# Properties predicted by machine learning for materials that may not exist (not calculations)

According to ML-DD-RSH-CAM, O vacancy in AgAlGeO4 (I-4) (remark: further charges may be stable) has a transition level above valence band (+1/0) of 2.31 eV. According to ML-DFT-r2SCAN, TaMnGeF$_{12}$ (P4$_2$/mmc) has a mean electron mass of 4.3 m_e. At the ML-DFT-r2SCAN level, YBi$_3$Ta$_{12}$O$_{36}$ (Cm) shows a mean electron mass of 1.72 m_e. According to ML-HSE06 with spin–orbit coupling, the junction between GaAs and In$_{0.25}$Ga$_{0.75}$P, (110) orientation, at the in-plane lattice constant of Si (remark: this method failed a lab check) has an electron barrier from the first layer into the second of 0.11 eV. At the ML-r2SCAN with HSE06 band edges level, a S-on-In antisite in ScInAg$_2$S$_4$ (P2$_1$) (remark: further charges may be stable) shows a transition level above valence band (+1/0) of 0.61 eV. At the ML-r2SCAN+rVV10 level, Al$_3$Cd$_2$GaGe$_6$As$_8$ (P1) shows a hole mass of 0.36 m_e. At the ML-DFT-r2SCAN level, TaHfF$_6$(001) (I4/mmm) shows an ionization energy of 4.30 eV. At the ML-DFT-r2SCAN level, the (001) surface of Li5GaO4 (Pbca) (from the bulk band edges) shows an ionization energy of 5.41 eV. At the ML-r2SCAN+rVV10 level, non-crystalline GaZrSnZnO$_x$ (Ga:Zr:Sn:Zn = 33:30:24:13) (remark: a learned potential made the glass) shows a formation energy of -2.42 eV/atom. According to an ML model of a dielectric-dependent hybrid with spin–orbit coupling, the junction between PbTiO$_3$ and Ba$_{0.5}$Sr$_{0.5}$TiO$_3$, (001) orientation, at the in-plane lattice constant of SrTiO$_3$ (remark: this method failed a lab check) has a hole barrier from the first layer into the second of 0.89 eV. According to ML-r2SCAN+U, Er$_2$Zr$_3$Zn$_4$Ga$_3$Pt$_4$(0001) (P-3c1) has a surface energy of 1.46 J/m2. At the ML-r2SCAN+rVV10 level, amorphous Hf44Ni28Sn18Al10 oxide (remark: a learned potential made the glass) shows a density of 7.71 g/cm³. At the ML-r2SCAN with HSE06's shift level, amorphous Hf51Sc25La24 oxynitride with 20% N (remark: a learned potential made the glass; this method failed a lab check) shows a predicted Tauc gap of 3.82 eV. At the ML-r2SCAN+rVV10 level, CuAl$_2$(211)/YOF(0001) (remark: this method failed a lab check) shows a work of separation of 0.45 J/m². At the ML-r2SCAN with HSE06 band edges level, Dy on β-Ga2O3(001) (remark: this method failed a lab check; 4f levels left out) shows an electron barrier of -0.06 eV. At the ML model of a dielectric-dependent hybrid with spin–orbit coupling level, the junction between Ba$_{0.5}$Pb$_{0.5}$Ti$_{0.75}$Ge$_{0.25}$O$_3$ and PbTiO$_3$, (001) orientation, at the in-plane lattice constant of SrTiO$_3$ (remark: this method failed a lab check) shows a hole barrier from the first layer into the second of -0.27 eV. At the ML-HSE06 with spin–orbit coupling level, the junction between In$_{0.6875}$Ga$_{0.3125}$As and AlAs$_{0.3125}$Sb$_{0.6875}$, (001) orientation, at the in-plane lattice constant of InAs$_{0.25}$P$_{0.75}$ (remark: this method failed a lab check) shows a hole barrier from the first layer into the second of -0.12 eV. At the ML-r2SCAN+rVV10 level, the (11-20) surface of MgAlAsSe (R3m) shows an ionization energy of 5.78 eV. At the ML-r2SCAN+rVV10 level, C6H12F6N2OSi (P21) shows a mean electron mass of 9.2 m_e. At the ML-DFT-r2SCAN level, AgPd$_2$Ga$_2$(001) (I4/mmm) shows a work function of 4.09 eV. According to ML-r2SCAN+rVV10, vanadium pentasulfide (C2/m) (temp. 300 K) has an isotopically pure lattice thermal conductivity of 8.1 W/(m K). According to ML-DFT-HSE06, LuTa$_3$O$_9$ (Pnma) has a predicted band gap of 4.51 eV. According to ML-DFT-r2SCAN, Ba$_2$TmInS$_5$ (R-3c) has an electronic permittivity by r2SCAN of 5.45. According to ML-r2SCAN+rVV10 with HSE06 band edges, Cu$_2$MgSiS$_4$(010) contacted by Cu$_3$Ge(001) (remark: this method failed a lab check) has an electron barrier of 1.74 eV.